Surrogate-model predictions for possibly hypothetical materials

RbCu2VS4 (Ama2), Ni replacing Cu (Ni(Cu))
functional: ML-r²SCAN with HSE06 band edges
remark: further charges may be stable
transition level above valence band (+1/0): 0.43 eV

InP (F-43m), S replacing P (S(P))
functional: ML-r²SCAN+rVV10 with HSE06 band edges
remark: further charges may be stable
transition level above valence band (+1/0): 1.41 eV

NaSbF6 (R-3), F self-interstitial (F(i))
functional: ML-HSE06
remark: further charges may be stable
transition level above valence band (+1/0): 1.28 eV

Be4HfN4 (I4/m), Hf self-interstitial (Hf(i))
functional: ML-r²SCAN with HSE06 band edges
remark: further charges may be stable
transition level above valence band (+1/0): 2.44 eV

In2AsSb (P-4m2), As-site vacancy (V(As))
functional: ML-r²SCAN with HSE06 band edges
remark: further charges may be stable
transition level above valence band (+1/0): 0.20 eV

CdGeAs2 (I-42d), Cd antisite on the As site (Cd(As))
functional: ML-HSE06
remark: further charges may be stable
transition level above valence band (+1/0): 0.48 eV

Be2TeS (I-42d), Zn replacing Be (Zn(Be))
functional: ML-r²SCAN with HSE06 band edges
remark: further charges may be stable
transition level above valence band (+1/0): 0.01 eV

MgSc2S4 thiospinel, I replacing S (I(S))
functional: ML-r²SCAN with HSE06 band edges
remark: further charges may be stable
transition level above valence band (+1/0): 2.57 eV

HgZnSi2P4 (I-4), Zn self-interstitial (Zn(i))
functional: ML-HSE06
remark: further charges may be stable
transition level above valence band (+1/0): 1.57 eV

Cd7MgTe8 (F-43m), Te antisite on the Cd site (Te(Cd))
functional: ML-HSE06
remark: further charges may be stable
transition level above valence band (+1/0): 0.51 eV

Li7AgC8 (Cm), Li self-interstitial (Li(i))
functional: ML-HSE06
remark: further charges may be stable
transition level above valence band (+1/0): 2.93 eV

AgCuCdSiTe4 (I-4), F replacing Te (F(Te))
functional: ML-HSE06
remark: further charges may be stable
transition level above valence band (+1/0): 1.13 eV

SiC (P63mc), P on Si's site
functional: ML-HSE06
remark: further charges may be stable
transition level above valence band (+1/0): 2.95 eV

Hg2Bi2Se5 (P-3m1), Bi antisite on the Hg site (Bi(Hg))
functional: ML-DD-RSH-CAM
remark: further charges may be stable
transition level above valence band (+1/0): 0.84 eV

rhombohedral ErOF, Er-site vacancy (V(Er))
functional: ML-HSE06
remark: further charges may be stable; 4f levels left out
transition level above valence band (+1/0): 1.66 eV

CsVN2 (C2/c), O replacing N (O(N))
functional: ML-HSE06
remark: further charges may be stable
transition level above valence band (+1/0): 1.62 eV